Within ML-r2SCAN and r2SCAN+rVV10, Sr₅Ca₄MgTe₁₀ (strontium calcium magnesium telluride) (space group #160) is found to have a static dielectric constant κ of 11.9. Within ML-r2SCAN meta-GGA, AuScO2 (space group R-3m) is found to have a static dielectric constant κ of 13.9. Cu₂CdGeTe₂S₂ (space group #5) was studied in ML-HSE06 hybrid DFT, where its static dielectric constant κ equals 11.8. Within ML-PBE0, CaHfZrCdO₆ (space group #2) is found to have a static dielectric constant κ of 33.6. Within ML-r2SCANh, Sr₁₅Zn₄MgO₂₀ (strontium zinc magnesium oxide) (space group #1) is found to have a static dielectric constant κ of 16.3. Within ML-r2SCANh, BaPa2O6 (space group P-31m) is found to have a static dielectric constant κ of 15.1. Sr₂AgF₈ (strontium silver fluoride) (space group #217) was studied in ML-r2SCAN+U and HSE06, where its static dielectric constant κ equals 8.2. Within ML-r2SCAN meta-GGA, BaSi₂S₅ (space group #63) is found to have a static dielectric constant κ of 9.1. Within ML-r2SCANh, YFeGe2O7 (space group P21/c) is found to have a static dielectric constant κ of 11.8. Within ML-r2SCAN meta-GGA, KNaSr2Si4O10F2 (space group C2/m) is found to have a static dielectric constant κ of 6.8. PaBiO₄ (protactinium bismuth oxide) (space group #33) was studied in ML-r2SCAN meta-GGA, where its static dielectric constant κ equals 39.5. Within ML-r2SCAN meta-GGA, Ba₄Cu₂O₇ (barium copper oxide) (space group #14) is found to have a static dielectric constant κ of 16.2. Sn₇GeO₈(SO₄)₈ (space group #1) was studied in ML-r2SCAN meta-GGA, where its static dielectric constant κ equals 7.2. CuAlO2 (space group R-3m) was studied in ML-r2SCAN meta-GGA, where its static dielectric constant κ equals 9.0. Within ML-r2SCAN+U and HSE06, BaCr₂O₆ (barium chromium oxide) (space group #63) is found to have a static dielectric constant κ of 9.9. SrFe2(P2O7)2 (space group P-1) was studied in ML-r2SCAN+U and HSE06, where its static dielectric constant κ equals 10.0. Ba₅Pa₄O₁₅ (barium protactinium oxide) (space group #3) was studied in ML-r2SCANh, where its static dielectric constant κ equals 22.8. Within ML-r2SCAN meta-GGA, Cs₃CdH₅ (cesium cadmium hydride) (space group #140) is found to have a static dielectric constant κ of 9.1. Within ML-HSE06 hybrid DFT, Mg6NiO7 (space group R-3) is found to have a static dielectric constant κ of 10.0. Within ML-r2SCAN and HSE06, Ba2CaZn5HgMo24O36 (space group P4/mmm) is found to have a static dielectric constant κ of 20.4. InCoCu3O8 (space group P21/c) was studied in ML-r2SCAN and HSE06, where its static dielectric constant κ equals 13.7. Within ML-r2SCAN+U and HSE06, LiV₈O₁₂ (lithium vanadium oxide) (space group #9) is found to have a static dielectric constant κ of 16.6. HfSnO4 (space group Cmmm) was studied in ML-r2SCAN and HSE06, where its static dielectric constant κ equals 15.8. Within ML-r2SCAN0, Ba₂Hf₃O₈ (barium hafnium oxide) (space group #12) is found to have a static dielectric constant κ of 13.8.